These notes report only estimates from a machine-learned model of what the named methods would give, not calculations or measurements. Some random noise has been added.

We report the ML-estimated r2SCAN bulk-to-interface segregation energy for the Zr_i defect at an interface site in the Cr3Si/Si(001) stack (remark: an idealized interface) as -2.3 eV.
According to ML-estimated r2SCAN, the segregation energy per atom (most stable interface position minus a position inside the semiconductor) for a single Zn atom replacing Si at the buried interface of LaGa2 (relaxed from COD 8101139)-covered Si(001) (remark: an idealized interface) equals about -2.0 eV.
The short answer is that the ML-estimated r2SCAN segregation energy (dopant energy at the best interface site minus that inside the semiconductor) for one Pd atom in an interstitial position at the boundary between Ge(001) and a film of amorphous HfO2 (remark: an idealized interface; a learned potential made the glass) is about -0.2 eV.
For a system consisting of the Mg_Si substitutional defect at an interface site in the Cd (hcp)/Si(111) stack (remark: an idealized interface), the ML-estimated r2SCAN interface segregation energy (lowest-energy interface site minus semiconductor bulk site) is -1.4 eV.
Density functional theory with ML-estimated r2SCAN puts the segregation energy (energy change on moving the dopant from inside the semiconductor to its most stable interface site) for an interstitial B atom in the interfacial region of LaSi/SiGe(001) (remark: an idealized interface) at about -3.65 eV.
System: an extra H atom between lattice sites at the buried interface of Zr5Ge3-covered Si(111) (remark: an idealized interface); functional: ML-estimated r2SCAN; interface segregation energy (lowest-energy interface site minus semiconductor bulk site): about -1.46 eV.
As for interstitial Pd at the junction of Cr3Ga and Si(001) (remark: an idealized interface), the interface segregation energy (lowest-energy interface site minus semiconductor bulk site) with ML-estimated r2SCAN comes out at -2.5 eV.
With ML-estimated r2SCAN, the dopant segregation energy for interstitial Al in the interfacial region of Nb3Ge (A15)/Si(001) (remark: an idealized interface) is -2.55 eV.
For the minimum segregation energy (interface minus semiconductor interior, at the most favourable site) of S substituting for Si in the interfacial region of Pt2Ge/Si(001) (remark: an idealized interface), ML-estimated r2SCAN yields -2.1 eV.
For Sn occupying one Ge site in the interfacial region of TiSi2 (C54)/Ge(001) (remark: an idealized interface), the ML-estimated r2SCAN energy of segregation (dopant at the optimal interface site minus dopant in the semiconductor) is about -0.43 eV.
The predicted energy of segregation (dopant at the optimal interface site minus dopant in the semiconductor) for the W5Si3 (W5Si3 type)/Si(111) interface with the Al-on-Si substitution (remark: an idealized interface), using ML-estimated r2SCAN, is -1.58 eV.
Next is Sb occupying one Si site where IrSi meets Si(110) (remark: an idealized interface), where ML-estimated r2SCAN puts the segregation energy (dopant energy at the best interface site minus that inside the semiconductor) at -0.86 eV.
Based on ML-estimated r2SCAN, the dopant segregation energy (positive if the dopant prefers the semiconductor interior to every interface site) for an interstitial H atom where Nb5Si3 (relaxed from COD 1528784) meets SiGe(001) (remark: an idealized interface) is estimated at -1.7 eV.
As for a single Pt interstitial at the plane of contact between Hf5Ge3 and Si(001) (remark: an idealized interface), the solute segregation energy (energy with the dopant at its preferred interface site less that with it in the semiconductor) with ML-estimated r2SCAN comes out at -2.51 eV.
With the ML-estimated r2SCAN functional, the energy of segregation (dopant at the optimal interface site minus dopant in the semiconductor) for a single Ta interstitial where TiRh3 meets SiGe(110) (remark: an idealized interface) works out to about -2.10 eV.
The ML-estimated r2SCAN data give the segregation energy (final minus initial energy as the dopant leaves the semiconductor interior for the best interface site) for N occupying one Si site placed at the AuGa-on-SiGe(110) interface (remark: an idealized interface) as about -2.3 eV.
